# Learned estimates of DFT results for real and hypothetical materials (not simulated directly)

ML-r2SCANh gives Cu6NbMoS8 in P-42m a volume of 20.5 Å³ per atom.
ML-r2SCAN+U shifted to the HSE06 gap gives Zn2CrCl6 in P-31m a Abbe number of 36.4.
ML-r2SCAN meta-GGA predicts that ScCuAs3O10 in C2/m has an electron polaron mass of 5.4 m_e.
ML-r2SCAN meta-GGA predicts that CoNi2Ge3 in Pnma has a volume of 13.4 Å³ per atom.